Neural-network predictions for known or invented materials:

cubic BaF6KRh (space group F-43m); ML-r²SCAN; hole mass: 23 m_e
rhombohedral FrGdSe2 (space group R-3m); an ML model of a calculation of effective masses (r²SCAN on HSE06's structure, without spin-orbit coupling); mean hole mass: 0.8 mₑ
cubic Cs2F6IrK (space group Fm-3m); ML-r²SCAN; hole mass: 26 m_e
monoclinic C2KO6Tl (space group C2/c); ML-r²SCAN; hole mass: 4 m_e
monoclinic C14H15FO3Se (space group P2); ML-r²SCAN+rVV10; hole mass: 9 m_e
monoclinic BCr2O6V (space group P21/c); ML-r²SCAN; hole mass: 9 m_e
monoclinic Hf2N6Na3Np (space group C2/m); ML-r²SCAN; hole mass: 1.5 m_e
triclinic Li3S8VZn4 (space group P1); ML-r²SCAN+rVV10; hole mass: 1.5 m_e
monoclinic Cs14F40Fr2RhSc7 (space group C2/m); ML-r²SCAN; hole mass: 48 m_e
trigonal LuMgO5ScZn (space group P3m1); ML-r²SCAN; hole mass: 2.2 m_e
monoclinic C3H2AgCl3Sn3 (space group P21/c); ML-r²SCAN+rVV10; hole mass: 0.9 m_e
SmBiS3 (space group P-1); ML-r²SCAN; hole mass: 1.0 m_e
LaBiO3 (space group P21/m); ML-r²SCAN; hole mass: 1.9 m_e
triclinic CoCr3O12Y4 (space group P-1); ML-r²SCAN+U; hole mass: 5 m_e
BaNd2Si2S8 (space group Cc); ML-r²SCAN, averaged at 300 K, over all directions; mean hole mass: 4 mₑ
SrCdTi2N4 (space group P4/mmm); ML-r²SCAN; hole mass: 0.7 m_e